Surrogate-model predictions for real and hypothetical materials (not calculations).

monoclinic MgTiO3 in P2_1/c, #14 by ML-r2SCANh -> static relative permittivity 19.3
triclinic Cu3GeTe4 in P-1, #2 by ML-r2SCAN+rVV10 -> ΔEf -0.06 eV atom⁻¹
amorphous S72Sr28 oxide by ML-DFT-r2SCAN (remark: a learned potential made the glass) -> form. energy -2.38 eV atom⁻¹
rhombohedral AlF3(01-12)/B1 NaI(100) interface by ML-r2SCAN+rVV10 (remark: this method failed a lab check) -> work of interfacial separation 0.37 J/m²
Ag14As8SeO18 in Imm2 by ML-DFT-r2SCAN -> electronic contribution to the dielectric constant from r2SCAN 5.44
Au3Cu/ZnO(000-1) by ML-r2SCAN with HSE06 band edges (remark: this method failed a lab check) -> φBn 0.94 eV
melt-quenched amorphous Si–Al–O–N (27 at.% Si, 13.9 at.% Al, 27.2 at.% O and 31.9 at.% N) by ML-r2SCAN+rVV10 (remark: a learned potential made the glass) -> Young modulus 183 GPa
tetragonal Mo3CrSi8 in P4/mmm, #123, (101) face by ML-DFT-r2SCAN -> surface formation energy 2.16 J/m²
monoclinic K3RbCeInAuSe6 in P2_1/c, #14 by ML-HSEsol -> estimated bandgap energy 1.33 eV
orthorhombic Fr2Ba7ZnTe8S2 in Pbca, #61 by ML-r2SCAN+rVV10 -> orientation-averaged linear expansion coefficient α(300 K) 17.4 ppm/K
triclinic AlPSe3O in P1, #1 by ML-r2SCAN and r2SCAN+rVV10 -> static relative permittivity 7.4
Pt in P63/mmc, Pt migration by the vacancy mechanism, path: the easiest by ML-r2SCAN on a learned potential's paths -> migration barrier Em 1.10 eV
rhombohedral MnPo2 in R-3m, #166 by ML-r2SCAN+rVV10 -> estimated bandgap energy 0.00 eV
amorphous germanium-silicon-antimony-tellurium (12 at.% Ge, 20 at.% Si, 28 at.% Sb and 40 at.% Te) by ML-r2SCAN+rVV10 (remark: a learned potential made the glass) -> energy of formation from the elements 0.08 eV atom⁻¹
PtAg4 in I4/m by ML-r2SCAN, quasi-harmonic to first order -> mean linear thermal expansion coefficient at 300 K from r2SCAN 16.7 ppm/K
hexagonal Si3N4(0001)/hexagonal BN(0001) heterojunction by ML-r2SCAN+rVV10 with HSE06 band edges -> valence-band offset (film minus the substrate) 0.62 eV
monoclinic MgZnS2 in P2_1/c, #14 by ML-r2SCAN and r2SCAN+rVV10 -> static relative permittivity 7.4
C6H10CdCl4N2 in P21/c, (100) surface by ML-r2SCAN+rVV10 -> ionization potential (IP) 7.20 eV
amorphous silicon-selenium-sulfur (38 at.% Si, 46 at.% Se and 16 at.% S) by ML-DFT-HSE06 (remark: a learned potential made the glass) -> estimated band gap excluding tail states 3.01 eV
amorphous Sb34Te40Se26 by ML-r2SCAN+rVV10 (remark: a learned potential made the glass) -> energy of formation from the elements -0.06 eV atom⁻¹
monoclinic LiAlTi2O6 in C2/c, #15, point defect Mg_{Li} by ML-DD-RSH-CAM (remark: further charges may be stable) -> E(+1/0) - E_VBM 5.40 eV
CaMoO4(112) covered by Al3Sc(111) by ML-r2SCAN+rVV10 with HSE06 band edges -> φBn 0.49 eV
orthorhombic Ca2HfO4 in Pbam, #55, point defect V_{O} by ML-r2SCAN with HSE06 band edges (remark: further charges may be stable) -> E(+1/0) - E_VBM 4.13 eV
orthorhombic PbSi2O5 in Pnma, #62 by ML-DFT-HSE06 -> optical dielectric constant 3.02
ScNi/AlGaN2(10-10) by ML-DFT-r2SCAN -> interfacial energy γ -0.83 J/m²
AgZn2AlSe4 in I-4, Al migration by the vacancy mechanism, charge: 1, path: the easiest by ML-r2SCAN on a learned potential's paths -> migration barrier Em 1.39 eV
ScInAl2O6 in P2/m, (100) surface by ML-DFT-r2SCAN -> r²SCAN adsorption energy of H 1.32 eV
cubic Ga2Fe5Si3Tc5Ru5 in F-43m, #216 by ML-DFT-r2SCAN -> B0 244 GPa
monoclinic NaReSiO6 in C2/c, #15 by ML-DFT-r2SCAN (remark: without LO-TO splitting) -> ω_max(Γ) 973 cm-1
trigonal C6S4ClF21 in P3_221, #154, (01-12) face by ML-r2SCAN+rVV10 -> surface formation energy 0.10 J/m²
zircon-type ZrSiO4(100)/hexagonal Al5C3N(0001) heterojunction by ML-r2SCAN+rVV10 with HSE06 band edges -> valence-band offset (film minus the substrate) -4.00 eV
trigonal Ba6RhPt in P-31c, #163, barium hopping between interstitial positions, path: the easiest by ML-r2SCAN on a learned potential's paths -> migration barrier Em 0.29 eV